Surrogate-model predictions

{"compound": "monoclinic ZrO2", "space_group": "P21/c", "system": "Al on Zr's site next to Si on Zr's site", "method": "ML-predicted HSE", "binding energy (positive if they attract) (Al_Zr(-1) + Si_Zr(0) → Al_Zr–Si_Zr(-1)) [eV]": 0.68}
{"compound": "rutile tin(IV) oxide", "system": "Na_i-In_Sn pair", "method": "ML-predicted HSE", "binding energy (positive if they attract) (between neutral defects) [eV]": 2.9}
{"compound": "3C-carborundum", "space_group": "F-43m, No. 216", "system": "vacancy-mediated Nb diffusion on the Si sublattice, charge state +4", "method": "surrogate r²SCAN", "migration barrier [eV]": 5.17}
{"compound": "h-boron nitride", "space_group": "P63/mmc, No. 194", "system": "Ti_B-N_B pair", "method": "ML-HSE", "remark": "shallow levels aren't counted", "transition level above valence band (+1/0) [eV]": 2.71}
{"compound": "GaSb", "space_group": "F-43m", "system": "C migration by the interstitial mechanism, zinc-blende, charge -2", "method": "ML-predicted HSE", "migration barrier [eV]": 0.88}
{"compound": "wurtzite beryllium monoxide", "space_group": "P63mc, No. 186", "system": "interstitial Zr diffusion, charge state +4", "method": "surrogate HSE", "migration barrier [eV]": 2.78}
{"compound": "orthorhombic yttrium(III) fluoride", "space_group": "Pnma, No. 62", "system": "interstitial Te diffusion, charge state 0", "method": "ML-estimated r²SCAN", "migration barrier [eV]": 0.66}
{"compound": "bulk 2H-tungsten(IV) selenide", "space_group": "P63/mmc, No. 194", "system": "interstitial Be diffusion, charge state +2", "method": "ML-predicted r²SCAN", "migration barrier [eV]": 0.84}
{"compound": "ordered Hf0.5Zr0.5O2", "space_group": "Pc, No. 7", "system": "Mg_Zr-Be_Zr pair, alloy in an ordered configuration", "method": "ML-predicted HSE", "binding energy (positive if they attract) (Be_Zr(0) + Mg_Zr(0) → Be_Zr–Mg_Zr(0)) [eV]": 1.88}
{"compound": "zinc-blende gallium monophosphide", "space_group": "F-43m, No. 216", "system": "N_P-F_P pair", "method": "ML-estimated HSE", "remark": "shallow levels aren't counted", "transition level above valence band (0/-2) [eV]": 1.95}
{"compound": "beta-Ga2O3", "space_group": "C2/m", "system": "S on O's site next to Ta on Ga's site", "method": "surrogate HSE", "remark": "shallow levels aren't counted", "transition level above valence band (+1/0) [eV]": 3.67}
{"compound": "α-aluminum(III) oxide", "space_group": "R-3c, No. 167", "system": "F_i-Co_i pair", "method": "ML-predicted HSE", "binding energy (positive if they attract) (Co_i(+2) + F_i(-1) → Co_i–F_i(+1)) [eV]": 1.32}